Output of a DFT surrogate for real and hypothetical materials (not calculations):

At the ML-r²SCAN with HSE06 band edges level, B on C's site in C5H7Cl2NO2 (P21/c) (remark: further charges may be stable) shows a donor level (+1/0) above Ev of 0.95 eV.

According to ML-r²SCAN with HSE06 band edges, Al on Be's site in Be2Si2AsP3 (C2) (remark: further charges may be stable) has a donor level (+1/0) above Ev of 1.63 eV.

According to ML-HSE06, niobium-site vanadium in niobium oxytrifluoride (NbOF₃) (Cmcm) (remark: further charges may be stable) has a donor level (+1/0) above Ev of 1.17 eV.

According to ML-DD-RSH-CAM, F_O in La₃Ga₂AlO₉ (P3̄m1) (remark: further charges may be stable) has a donor level (+1/0) above Ev of 6.08 eV.

At the ML-r²SCAN with HSE06 band edges level, O_P in Sr₃SiP₄ (Pnma) (remark: further charges may be stable) shows a donor level (+1/0) above Ev of 1.34 eV.

According to ML-r²SCAN+rVV10 with HSE06 band edges, Cr_In in Rb₃InAs₂ (P1̄) (remark: further charges may be stable) has a donor level (+1/0) above Ev of 0.43 eV.

At the ML-r²SCAN+rVV10 with HSE06 band edges level, V_S in Ba₂SeS (R3̄m) (remark: further charges may be stable) shows a donor level (+1/0) above Ev of 2.80 eV.

According to ML-r²SCAN+rVV10 with HSE06 band edges, F_S in W₂SeS₃ (Pm) (remark: further charges may be stable) has a donor level (+1/0) above Ev of 0.74 eV.

According to ML-DD-RSH-CAM, V_P in TcPS (P2₁/c) (remark: further charges may be stable) has a donor level (+1/0) above Ev of 0.33 eV.

At the ML-HSE06 level, Clᵢ in Ba(BCl₄)₂ (C2/m) (remark: further charges may be stable) shows a donor level (+1/0) above Ev of 1.89 eV.

According to ML-DD-RSH-CAM, V_As in Hf₂CoIrAs₂ (Pm) (remark: further charges may be stable) has a donor level (+1/0) above Ev of 0.51 eV.

According to ML-HSE06, V_Sn in Zn₂SnSe₄ (I4̄) (remark: further charges may be stable) has a donor level (+1/0) above Ev of 0.96 eV.